Learned estimates of DFT results for possibly hypothetical materials (not first-principles results):

ML-r²SCAN gives SrCaNd2In2O8 (P2_1/c) (300 K) an isotopically pure κph of 2.08 W/m-K.
ML-HSE06 gives a neutral O vacancy in LuIn(PO4)2 (C2/m) (O-rich) a formation enthalpy of 4.36 eV.
ML-HSE06 gives substitutional Nb on the Zr site (Nb_Zr) in Pb3ZrTi2O9 (Pmm2) (remark: further charges may be stable) an acceptor ionization energy (0/-) of 3.16 eV.
ML-r²SCAN predicts that Ba2SrZnS4 (C2/m) has an isotope-pure κph at T = 300 K, averaged over directions (BTE, r2SCAN) of 1.89 W/m-K.
ML-r2SCAN with HSE06's shift predicts that melt-quenched amorphous Sn₁₅.₄W₁₁Ge₃.₃O₇₀.₃ (remark: a learned potential made the glass; this method failed a lab check) has an estimated E_Tauc of 3.77 eV.
ML-r²SCAN predicts that Zr3Mo2Pd (P4/mmm) has a rigidity modulus of 34.7 GPa.
an ML model of a learned potential gives As0.43Se0.42Si0.15 glass a ρ_mass of 3.78 g/cc.
ML-r2SCAN and HSE06 gives LaGa3O6 (P6_3/mmc) a static relative permittivity of 15.9.
ML-r2SCAN+U gives LiNiPO4 (Cc) a CBM effective mass of 20.5 m_e.
ML-r²SCAN predicts that Zr5Os3N(110) (P4/mmm) has a work function Φ of 3.97 eV.
ML-r2SCAN with hybrid band edges predicts that the monolayer WSe2–Sc0.7Ba0.3O1.35 interface (remark: a learned potential made the glass; this method failed a lab check) has an electron barrier height of 2.83 eV.
ML-r²SCAN predicts that TlPu(CO3)2 (C2/c) has a compression modulus of 56 GPa.
ML-r2SCAN+rVV10 with HSE06 band edges gives NbN(100) (Fm-3m) on top of AgGaS2(110) (I-42d) (remark: this method failed a lab check) a ΦBn of 0.79 eV.
ML-r2SCAN+D3 gives Se0.7Ga0.24Si0.06 glass (remark: a learned potential made the glass) an energy of formation of -0.38 eV atom⁻¹.
ML-r2SCAN with HSE06's shift gives amorphous Hf82Si11Al7 oxide (remark: a learned potential made the glass; this method failed a lab check) an estimated E_Tauc of 5.61 eV.
ML-r2SCAN on a learned potential's paths gives Cu migration by the interstitial mechanism in Zn3Cu12Rh (Pm-3m) (path: the easiest) an activation barrier for hopping of 0.18 eV.
ML-r²SCAN predicts that MnZn(CS2)2 (Cmcm) has a valence-band hole effective mass of 1.66 m_e.
ML-r2SCAN+rVV10 gives Ca3Sc4Ga2As2S8 (C2) (300 K) an isotopically pure κph of 3.07 W/m-K.
ML-r²SCAN gives Mn at infinite dilution in α-Ta a dissolution energy from the elemental solute of 0.27 eV.
ML-r2SCAN with HSE06 band edges gives substitutional Li on the Ge site (Li_Ge) in Ge3SeS2 (Pnma) (remark: further charges may be stable) an acceptor ionization energy (0/-) of 0.05 eV.
ML-r²SCAN gives AgMg2InS4(001) (I-42m) (from the bulk band edges) an IP of 6.79 eV.
ML-r2SCAN+rVV10 gives Sr(0001) (P6_3/mmc) deposited on GaP(111)A (F-43m), fit 3 (remark: this method failed a lab check) a work of separation (WoS) of 1.87 J m⁻².
ML-r2SCAN with HSE06 band edges gives CaAg on AlN(000-1) (remark: this method failed a lab check) a ΦBn of 2.56 eV.
ML-r2SCAN+rVV10 predicts that hafnium lutetium zirconium oxynitride glass (Lu/(Hf+Lu+Zr) = 0.29, Zr/(Hf+Lu+Zr) = 0.2, N/(N+O) = 0.12) (remark: a learned potential made the glass) has a Young modulus of 140 GPa.
ML-r²SCAN gives Nb6AlSn2 (P-62m) a compression modulus of 157 GPa.
ML-r2SCAN with HSE06 band edges predicts that the F self-interstitial (F_i) in FrScF4 (Pnma) (remark: further charges may be stable) has a (+/0) CTL above the VBM of 1.13 eV.
ML-r2SCAN+rVV10 with HSE06 band edges gives CoPt(001) (P4/mmm) on top of SrSb2O6(10-12) (P-31m) (remark: this method failed a lab check) a ΦBn of 0.70 eV.
ML-r2SCAN with HSE06 band edges predicts that substitutional S on the O site (S_O) in Zn2Ti3O8 (P4_332) (at the allowed chemical potentials that minimize its formation energy) (remark: further charges may be stable) has a formation energy ΔEf with the Fermi level at the center of the bandgap of 1.10 eV.
ML-r2SCAN with HSE06 band edges gives Ni2B on c-BN(001) (remark: this method failed a lab check) a ΦBn of 3.18 eV.
an ML model of a learned potential predicts that Al0.49Si0.4Ta0.11O1.81 glass has a ρ_mass of 3.13 g/cc.
ML-r²SCAN predicts that BaZn2MoN4(210) (Pmn2_1) has a surface energy γ of 0.73 J m⁻².
ML-r²SCAN predicts that AuPd on amorphous HfO2 (remark: a learned potential made the glass; this method failed a lab check) has a gate electrode EWF of 5.02 eV.